Task: estimate the ML-r2SCAN result for a neutral Tl vacancy in Tl6PS5 (space group C2/m) (Tl-rich).
Answer: change in net magnetic moment 0.01 Bohr magnetons

Task: estimate the ML-r2SCAN result for a neutral arsenic vacancy (V_{As}) in CuCd₂Sr₂As₁₃ (space group C2/m, no. 12) (As-rich limit).
Answer: change in net magnetic moment 0.24 Bohr magnetons

Q: What does ML-r2SCAN+rVV10 give for a neutral Mg vacancy in Mg3ZnS4 (space group P-43m) (Mg-rich)?
A: The change in net magnetic moment is 1.10 Bohr magnetons.

Task: estimate the ML-r2SCAN result for a neutral aluminum vacancy (V_{Al}) in AlMg₂Si (space group P2₁/m, no. 11) (Al-rich limit).
Answer: change in net magnetic moment 0.00 Bohr magnetons

Task: estimate the ML-r2SCAN result for a neutral Zr vacancy in KAgZrTe3 (space group Cmcm) (Zr-rich).
Answer: change in net magnetic moment 0.00 Bohr magnetons

Task: estimate the ML-r2SCAN result for a neutral zinc vacancy (V_{Zn}) in ZnSr₄Si₃ (space group Pmm2, no. 25) (Zn-rich limit).
Answer: change in net magnetic moment 0.00 Bohr magnetons

Q: What does ML-r2SCAN give for a neutral Ga vacancy in Ba3Ga3NbPb2O14 (space group P321) (Ga-rich)?
A: The change in net magnetic moment is 0.98 Bohr magnetons.

Q: What does ML-r2SCAN give for a neutral copper vacancy (V_{Cu}) in Cu₄Ti₃Ge₂ (space group P6̄2m, no. 189) (Cu-rich limit)?
A: The change in net magnetic moment is 0.00 Bohr magnetons.

Task: estimate the ML-r2SCAN result for a neutral sulfur vacancy (V_{S}) in ordered ZnTe₀.₅S₀.₅ (space group R3m, no. 160) (S-rich limit).
Answer: change in net magnetic moment 0.00 Bohr magnetons

Task: estimate the ML-r2SCAN+rVV10 result for a neutral sulfur vacancy (V_{S}) in ordered Hg₀.₅Cd₀.₅S (space group R3̄m, no. 166) (S-rich limit).
Answer: change in net magnetic moment 0.01 Bohr magnetons

Q: What does ML-r2SCAN give for a neutral Nb vacancy in Sr2InNbO6 (space group C2/m) (Nb-rich)?
A: The change in net magnetic moment is 0.97 Bohr magnetons.

Task: estimate the ML-r2SCAN result for a neutral molybdenum vacancy (V_{Mo}) in ordered Sn₁₂Mo₀.₂₅W₀.₇₅ (space group P1̄, no. 2) (Mo-rich limit).
Answer: change in net magnetic moment 0.08 Bohr magnetons

Q: What does ML-r2SCAN give for a neutral F vacancy in MgAu2F8 (space group P21/c) (F-rich)?
A: The change in net magnetic moment is 0.95 Bohr magnetons.

Task: estimate the ML-r2SCAN result for a neutral Se vacancy in Li2LaYSe4 (space group P2/m) (Se-rich).
Answer: change in net magnetic moment 0.00 Bohr magnetons

Task: estimate the ML-r2SCAN result for a neutral tellurium vacancy (V_{Te}) in PbSrTeO₆ (space group P312, no. 149) (Te-rich limit).
Answer: change in net magnetic moment 0.02 Bohr magnetons

Q: What does ML-r2SCAN give for a neutral aluminum vacancy (V_{Al}) in AlBi₇O₁₂ (space group P1̄, no. 2) (Al-rich limit)?
A: The change in net magnetic moment is 1.21 Bohr magnetons.

Q: What does ML-r2SCAN give for a neutral tin vacancy (V_{Sn}) in ZrSnO₄ (space group P1̄, no. 2) (Sn-rich limit)?
A: The change in net magnetic moment is -0.01 Bohr magnetons.

Task: estimate the ML-r2SCAN result for a neutral carbon vacancy (V_{C}) in Ta₂C (space group P3̄1m, no. 162) (C-rich limit).
Answer: change in net magnetic moment 0.00 Bohr magnetons

Q: What does ML-r2SCAN give for a neutral chromium vacancy (V_{Cr}) in Cr₂Sc₂Ca₃As₂O₅ (space group I4/mmm, no. 139) (Cr-rich limit)?
A: The change in net magnetic moment is 2.83 Bohr magnetons.

Task: estimate the ML-r2SCAN result for a neutral oxygen vacancy (V_{O}) in ScBiO₃ (space group P2₁/c, no. 14) (O-rich limit).
Answer: change in net magnetic moment -0.01 Bohr magnetons

Q: What does ML-r2SCAN give for a neutral oxygen vacancy (V_{O}) in IrSrO₃ (space group C2/m, no. 12) (O-rich limit)?
A: The change in net magnetic moment is 0.05 Bohr magnetons.

Task: estimate the ML-r2SCAN result for a neutral Ba vacancy in BaTi(PO4)2 (space group C2/m) (Ba-rich).
Answer: change in net magnetic moment 0.98 Bohr magnetons

Q: What does ML-r2SCAN give for a neutral copper vacancy (V_{Cu}) in MnCu₈Ni₂ (space group C2/m, no. 12) (Cu-rich limit)?
A: The change in net magnetic moment is 0.12 Bohr magnetons.

Q: What does ML-r2SCAN give for a neutral silicon vacancy (V_{Si}) in Rh₄Si₃O₁₂ (space group P1, no. 1) (Si-rich limit)?
A: The change in net magnetic moment is 1.02 Bohr magnetons.